Machine-learning estimates for real and hypothetical materials.

Al0.3125Ga0.6875Sb/GaAs0.0625Sb0.9375 on InAs(001)
functional: ML-HSE06 with spin–orbit coupling
remark: this method failed a lab check
VBO (Al0.3125Ga0.6875Sb relative to GaAs0.0625Sb0.9375): -0.1 eV